Calculated results with some random noise added

Crystal  Symmetry  Case  Method  Remark  Result
wurtzite GaN  P63mc  one As atom in place of a host N atom in the first coordination shell of the Cd-on-Ga substitution  approximate HSE06  As_N–Cd_Ga can rearrange into a lower defect  0/-1 charge-state transition energy above the VBM 1.27 eV
4H-SiC  -  first-neighbour pair formed by Al on the Si sublattice and an extra C atom between lattice sites  approximate HSE06  -  -1/-2 level relative to the VBM 2.9 eV
monoclinic HfO2  -  Al_Hf substitution paired with a vacancy on the oxygen site  approximate HSE06  at or just beyond a band edge in HSE06  transition level above valence band (-2/-3) 5.96 eV
β-Ga2O3  -  Ge_Ga-S_O complex  approximate HSE06  -  transition level for +3/+1 relative to the VBM 0.91 eV